YNi4B (space group P6/mmm) / ML-DFT-r2SCAN / bulk modulus under hydrostatic loading 174 GPa
HfRu4Si2 (space group Pnnm) / ML-DFT-r2SCAN / bulk modulus under hydrostatic loading 244 GPa
Li5H14P2O7Se2V (space group P21) / ML-r2SCAN+rVV10 / bulk modulus under hydrostatic loading 21 GPa
Zn2Ti3PtSi4 (space group P-4m2) / ML-DFT-r2SCAN / bulk modulus under hydrostatic loading 143 GPa